Rough figures, taken from calculations and perturbed at random.

With the approximate r2SCAN meta-GGA functional, the binding energy (positive if they attract) (C_Si(-2) + Mg_Si(-2) → C_Si–Mg_Si(-4)) for a complex of a magnesium-for-silicon substitution and a carbon-for-silicon substitution (Mg_Si–C_Si) in β-Si3N4 (remark: some electrons of C_Si–Mg_Si(-4) may be the host's own; C_Si–Mg_Si(-4) may not be converged) works out to -1.2 eV.
Approximate r2SCAN meta-GGA | Au migration by the vacancy mechanism in Mo (Im-3m, bcc, on Mo's site, paired with a vacancy of Mo) | activation energy of diffusion | 3.95 eV
The approximate HSE06 hybrid DFT prediction for the partition energy (inside Si0.5Ge0.5 less inside Si) of Zn replacing Ge or Si at the interface between Si0.5Ge0.5 and the Si(110) substrate (1.19×10¹⁴/cm²) (remark: the alloy is an ordered stand-in) is about -0.46 eV.
In the case of a complex of a substitutional tellurium dopant and a substitutional bismuth dopant (Te_Si–Bi_Si) in Si-I, the binding energy (positive if they attract) (Fermi level at the valence band's top) from approximate HSE06 hybrid DFT is about -0.8 eV.
For reference, the approximate r2SCAN with HSE06 band edges hole barrier for TaSi2 on AlP(001) (remark: this method failed a lab check: a barrier's change between two contacts on one III–V crystal; this method failed a lab check: a barrier's change between two nitrides or other such compounds on Si or Ge) is 1.20 eV.
The approximate r2SCAN+rVV10 number for the unrelaxed work of separation of monolayer SnO on In(101) is about 0.06 J/m².
If approximate r2SCAN meta-GGA is used for vacancy-mediated aluminum diffusion on the niobium sublattice in bcc Nb, the resulting vacancy formation energy is 2.4 eV.
Applied to the second variant of the (21-30) grain boundary in ruthenium with carbon occupying interstice 1, approximate r2SCAN (Ansatz, on a learned potential's structure, mesh ang: 32) gives the segregation energy per defect as -1.3 eV.
Property: top of the highest hop in which the guest moves; system: vacancy-mediated rhenium diffusion on the ruthenium sublattice in hcp Ru; approximate r2SCAN meta-GGA value: about 2.74 eV.
The segregation energy from the bulk that approximate r2SCAN (Ansatz, unrelaxed) assigns to substitutional B on Si site 1 of plane 3, with 4 Si nearest neighbors, in sample 22 of an amorphous Ti0.50Si0.50 contact to Si is about -0.1 eV.
Density functional theory with approximate r2SCAN meta-GGA puts the solute-vacancy binding energy (positive if they attract) for vacancy-mediated silicon diffusion on the iridium sublattice in fcc Ir at about 0.1 eV.
When a complex of the fluorine interstitial and a calcium-for-gallium substitution (F_i–Ca_Ga) in wurtzite GaN (P63mc, hexagonal) (remark: Ca_Ga–F_i(0) can rearrange into a lower defect; Ca_Ga–F_i can rearrange into a lower defect; F_i can rearrange into a lower defect) is treated with approximate r2SCAN meta-GGA, the binding energy (positive if they attract) (Ca_Ga(-1) + F_i(+1) → Ca_Ga–F_i(0)) is 1.64 eV.
